Machine-learning estimates, not calculations

When P63/mmc Nb2GaC(0001) on P6222 TaGe2(10-10) is calculated with surrogate r²SCAN+rVV10, the interfacial work of separation is 3.82 J m-2.
We ran surrogate r²SCAN+rVV10 on orthorhombic BaSiN2(010) covered by tetragonal W2B(101) (remark: this method failed a lab check: work of separation) and found that its interfacial work of separation is 0.82 J m-2.
We ran surrogate r²SCAN+rVV10 on P63/mmc Sm(0001) on R-3c Al2O3(0001) (remark: this method failed a lab check: work of separation) and found that its interfacial work of separation is 1.86 J m-2.
When hexagonal Tm(10-10) covered by cubic TiRu(111) is calculated with surrogate r²SCAN+rVV10, the interfacial work of separation is 3.99 J m-2.
We ran surrogate r²SCAN+rVV10 on Fm-3m HfC(100) on P63/mmc AuSn(10-11) and found that its interfacial work of separation is 1.64 J m-2.
We ran surrogate r²SCAN+rVV10 on La(001) on TaSi2(0001) (C40 structure) (remark: this method has passed no lab check, and failed one on pairs that react) and found that its interfacial work of separation is 2.82 J m-2.
When Fm-3m Ir2P(111) on I4/m Ti5Se4(110) is calculated with surrogate r²SCAN+rVV10, the interfacial work of separation is 2.06 J m-2.
When Tl(0001) on top of N-terminated Ti3AlN(111) is calculated with surrogate r²SCAN+rVV10 (remark: this method has passed no lab check, and failed one on pairs that react), the interfacial work of separation is 1.24 J m-2.
We ran surrogate r²SCAN+rVV10 on tetragonal NbPd3(112) covered by tetragonal Hf2Ge(112) and found that its interfacial work of separation is 3.98 J m-2.
We ran surrogate r²SCAN+rVV10 on orthorhombic Pt2Ge3(100) covered by orthorhombic HfSi(001) and found that its interfacial work of separation is 2.89 J m-2.
When Pd(001) on top of Bi2O3(−101) is calculated with surrogate r²SCAN+rVV10 (remark: this method failed a lab check: a work of adhesion's change between two substrates), the interfacial work of separation is 1.24 J m-2.
We ran surrogate r²SCAN+rVV10 on I4/m Nb5Te4(110) on Cmcm TiSi2(010) and found that its interfacial work of separation is 1.84 J m-2.